At the ML-DFT-r2SCAN level, ScLuO3 in Pnma shows a hole mass of 1.81 m_e. According to ML-r²SCAN+rVV10 with HSE06 band edges, Mn2Au(001)/magnesium oxide (100), coincidence cell 2 (remark: this method failed a lab check) has an electron barrier of 2.93 eV. According to ML-DFT-r2SCAN, Mn5MoTi4 in P4/mmm has an energy of formation of -0.06 eV/atom. At the ML-DD-RSH-CAM level, a H interstitial defect (H_i) in Fe6Sc6Ba3Cl2O17 in P312 (remark: further charges may be stable) shows a transition level above valence band (0/-1) of 2.86 eV. At the ML-DFT-r2SCAN level, AgReO3 in F-43m shows a plasma frequency of 3.82 eV. According to ML-r²SCAN+rVV10 with HSE06 band edges, Mn3Ga(001)/potassium tetrachloropalladate(II) (001) (remark: this method failed a lab check) has an electron barrier of 1.18 eV. At the ML-DFT-r2SCAN level, Mo2GaNaBa3O10 in R-3m shows an energy of formation of -2.57 eV/atom. At the ML-r²SCAN+rVV10 level, GaSi2AsTe6 in R3 shows a bulk modulus of 27.5 GPa. At the ML-DFT-r2SCAN level, CaRuO4 in P4332 shows a bulk modulus of 66 GPa. According to ML-DFT-r2SCAN, the Pb4Si2Ta2O13(100) surface in C2221 has an ionization energy of 6.26 eV. According to ML-DFT-r2SCAN, Zr2ScN3 in P-3m1 has an energy of formation of -2.05 eV/atom. According to ML-r²SCAN+rVV10, a cadmium(0001) coating on Zr-ended calcium zirconate (010) (remark: this method failed a lab check) has a work of separation of 0.68 J/m². At the ML-r²SCAN+rVV10 level, MoLi2S4 (2L) (remark: this method failed a lab check) shows a work of separation of 0.198 J/m². At the ML model of a dielectric-dependent hybrid + SOC level, the junction between calcium hafnate and KTaxSb1−xO3 (x = 0.5) on SrTiO3(001) (remark: this method failed a lab check) shows a hole barrier from the first layer into the second of 0.35 eV. According to ML-r²SCAN+rVV10, the 1L-WSSe (S side down)/palladium(110) interface has a unrelaxed work of separation of 1.51 J/m². At the ML-HSE06 + SOC level, the junction between Si1−xGex (x = 0.96875) and Si1−xGex (x = 0.46875) on Ge(110) (remark: this method failed a lab check) shows an electron barrier from the first layer into the second of -0.15 eV. According to ML-r²SCAN with hybrid band edges, a-Y0.8Ti0.2O1.6 on a 1L-WSe2 substrate (remark: a learned potential made the glass; this method failed a lab check) has an electron barrier of 2.41 eV. At the ML-r²SCAN+rVV10 level, amorphous Ge-Si-Se-In (26 at.% Si, 19 at.% Se and 6 at.% In, balance Ge) (remark: a learned potential made the glass) shows a density of 4.63 g/cm³. According to ML-r²SCAN with hybrid band edges, amorphous Mg0.9Hf0.1O0.67N0.29 on In2AsP (remark: a learned potential made the glass; this method failed a lab check) has an electron barrier of 1.82 eV. At the ML-DFT-r2SCAN level, beryllium telluride (110) with a PdGa overlayer shows an interface energy of 1.07 J/m². According to ML-r²SCAN+D3, amorphous Se-As-Te-Ge (36 at.% As, 11 at.% Te and 9 at.% Ge, balance Se) (remark: a learned potential made the glass) has a formation energy of -0.02 eV/atom. At the ML-r²SCAN with HSE06's shift level, amorphous Sb-Se-Hf-As (24 at.% Se, 22 at.% Hf and 7 at.% As, balance Sb) (remark: a learned potential made the glass; this method failed a lab check) shows an estimated Tauc gap of 0.97 eV. According to ML-DFT-r2SCAN, Pt2ZrLaP4 in P2/m has a plasma frequency of 3.41 eV. According to ML-DFT-r2SCAN, amorphous BiBMgAlON (18.8 at.% Bi, 13.6 at.% B, 7.9 at.% Mg, 3.5 at.% Al, 44.9 at.% O and 11.2 at.% N) (remark: a learned potential made the glass) has a static dielectric constant of 16.5. According to ML-r²SCAN+rVV10, B1 CaPo has a hole mass of 0.47 m_e. At the ML-DFT-r2SCAN level, BiLiO2 in C2/c shows an electronic permittivity of 5.23. According to ML-DFT-r2SCAN, the Al3CoLu2(11-23) surface in R-3m has a work function of 3.76 eV. At the ML-DFT-r2SCAN level, Bi2CuSr2Li in Pmmn shows an electronic permittivity by r2SCAN of 12.7. According to ML-DFT-r2SCAN, TiPtMnAl in F-43m has a shear modulus of 125 GPa. According to ML-r²SCAN+rVV10, a niobium(110) coating on potassium bromide (110) (remark: this method failed a lab check) has a work of separation of 0.54 J/m². According to ML-HSE06 + SOC, the junction between Al0.0625Ga0.9375As0.4375Sb0.5625 and InxAl1−xAs (x = 0.3125) on InP(001) (remark: this method failed a lab check) has a hole barrier from the first layer into the second of 0.74 eV. According to ML-r²SCAN+rVV10 with HSE06 band edges, the strontium titanate (100)/aluminum nitride (11-20) heterojunction has a valence offset (film less substrate) of -0.85 eV.